In place of calculations or measurements, all entries below give a machine-learned model's estimate of what the named method would yield. Some random noise has been added.

Evaluating the incremental interstitial binding energy for Cl at an interstitial site added to a monovacancy with one Bi substituted in its first shell in Si (remark: all defects neutral) with ML-estimated HSE06 gives 2.98 eV.
Based on ML-estimated HSE06, the neutral-pair binding energy for Zn occupying one Ge site as a nearest neighbour of one Zn atom in place of a host Ge atom in SiGe, ordered as zinc blende (the real alloy is random) is estimated at 0.6 eV.
The ML-estimated HSE06 value of the pairing energy (isolated neutral defects minus neutral pair, positive if bound) for a single vanadium interstitial with Ru occupying one Si site as its nearest neighbour in SiGe (F-43m) is about 1.9 eV.
ML-estimated HSE06 puts the binding energy (drop in energy from two distant neutral defects to one neutral pair) for Be occupying one Si site in the first coordination shell of Se substituting for Si in silicon at 3.1 eV.
We report the ML-estimated HSE06 binding energy (cost of moving the two defects far apart, all species neutral) for Au on the Ge sublattice adjacent to the As-on-Ge substitution in Ge (Fd-3m) as 1.12 eV.
If you need the binding energy for the first-neighbour pair formed by a substitutional C atom and an extra Hf atom between lattice sites in Si (remark: all defects neutral), ML-estimated HSE06 gives 0.22 eV.
